These calculated values have been blurred a little, so none is exact.

[approximate DFT (r2SCAN)] The band alignment shift δ(E_Ge − E_Si) for C in place of Ge or Si at the interface of Ge on Si(001) (1.69×10¹⁴ per cm²) is -0.03 eV.
Entry for Al0.25Ga0.75N on (0001) GaN with Sb substitution for N at the interface (2.85×10¹⁴/cm²): approximate hybrid DFT (HSE06) change in the band offsets of Al0.25Ga0.75N relative to GaN = -0.17 eV.
Note on AlN on (0001) GaN with P substitution for N at the interface (0.71×10¹⁴/cm²): change in the band offsets of AlN relative to GaN with approximate DFT (r2SCAN) is about 0.0 eV.
Approximate DFT (r2SCAN) predicts the change in the band offsets of Al0.5Ga0.5As relative to GaAs for In_Al or In_Ga at the Al0.5Ga0.5As/GaAs(001) interface (0.78×10¹⁴/cm²) to be 0.0 eV.
If approximate hybrid DFT (HSE06) is used for Al_Ga or Al_In at the In0.5Ga0.5P/GaAs(001) interface (1.56×10¹⁴/cm²), the resulting change in the band offsets of In0.5Ga0.5P relative to GaAs is 0.00 eV.
Going by approximate hybrid DFT (HSE06), the band offset shift (GaP − Si) for C in place of Si at the interface of GaP on Si(001) (1.69×10¹⁴ per cm²) should be 0.04 eV.
